Properties predicted by machine learning for materials that may not exist:

formula; symmetry; case; functional; remark; result
Mo₃OS₅; Cmc2₁; -; ML-r2SCAN meta-GGA; -; effective mass of holes 1.17 m_0
crystalline Zr₃MoC₄ on a-HfO₂, interfacial oxygen 7 nm⁻²; -; -; ML-r2SCAN meta-GGA; "a learned potential made the glass; this method failed a lab check"; effective workfunction Φ_eff 3.89 eV
Ca₂SrRhO₆; C2/m; -; ML-HSE06 hybrid DFT; -; estimated E_gap 1.46 eV
Hf2Ga3 on 4H-SiC(000-1); -; -; ML-r²SCAN with HSE06 band edges; this method failed a lab check; electron barrier height 1.34 eV
Ge₄SeS₃; P-1; Fe_Ge defect; an ML model of the study of a defect (r²SCAN+rVV10, against HSE06's band edges); further charges may be stable; mid-gap defect formation energy in the most favourable chemical-potential limit 1.01 eV
C₁₈H₁₂N₂O₄Sr; P-1; -; ML-HSE06 hybrid DFT; -; estimated E_gap 3.55 eV
LaSc₃O₆; P2₁/m; La_Sc defect, in the growth limit that most favours this defect; ML-r²SCAN with HSE06 band edges; further charges may be stable; formation energy (EF = Eg/2) 1.50 eV
La3Y3Ir7Pd12Rh7; I-4m2; -; ML-r2SCAN meta-GGA; -; compression modulus 179 GPa
SnSe monolayer on a Nb₂CS₂ electrode; -; -; ML-r²SCAN+rVV10 with HSE06 band edges; this method failed a lab check; electron barrier height 1.57 eV
CsRbCo₂Br₄Cl₄; P-1; -; ML-HSE06 hybrid DFT; -; optical dielectric constant 3.37
Bi₁₂TiO₂₀; I23; -; ML-r2SCAN meta-GGA; -; compression modulus 57 GPa
Al(NO₃)₃·6H₂O; C2/c; -; ML-HSE06 hybrid DFT; -; estimated E_gap 5.66 eV
Sc4ZnS2; Cmcm; (001) surface; ML-r2SCAN meta-GGA; -; WF 3.31 eV
HfMo on a-HfSiO₄; -; -; ML-r2SCAN meta-GGA; a learned potential made the glass; work of separation with slabs frozen at the interface geometry 2.69 J m-2
Ra₃InGa₄As₂₉; Imm2; temperature: 300; ML-r2SCAN meta-GGA; -; isotropic average of the lattice thermal conductivity tensor at 300 K without isotopic disorder (phonon Boltzmann equation, r2SCAN meta-GGA) 0.79 W/mK
ScPd₃Ga₂; P6₃/mmc; -; ML-r2SCAN meta-GGA; -; average linear thermal expansivity at T = 300 K 13.4 ×10⁻⁶ K⁻¹
P4/nmm CaHBr(001) on R-3m KPrO2(0001); -; -; ML-r²SCAN+rVV10 with HSE06 band edges; 4f levels left out; barrier height for holes going from the film to the substrate -3.93 eV
CuHgOI; Pna21; -; ML-r2SCAN meta-GGA; -; high-frequency dielectric constant ε∞ (r2SCAN) 6.71
ScNi₂Pd; P4/mmm; -; ML-r2SCAN meta-GGA; -; heat of formation -0.51 eV per atom
TiAuZn; P-62m; -; ML-r2SCAN meta-GGA; -; estimated E_gap 0.00 eV
GeO₂/In₂O₃-doped SnO₂ glass (11.4 mol% GeO₂ and 3.6 mol% In₂O₃); -; -; ML-r²SCAN+rVV10; a learned potential made the glass; Young's modulus of elasticity 121 GPa
YZn₂; I4/m; -; ML-r2SCAN meta-GGA; -; room-temperature resistivity 42.9 μΩ·cm
Te₆₅Sb₁₉Se₁₆ glass; -; -; ML-r2SCAN meta-GGA; a learned potential made the glass; static dielectric constant 39.0
ZnCdTeS; R3m; Nd_Cd defect, in the growth limit that most favours this defect; ML-r²SCAN+rVV10 with HSE06 band edges; further charges may be stable; formation energy (EF = Eg/2) 1.46 eV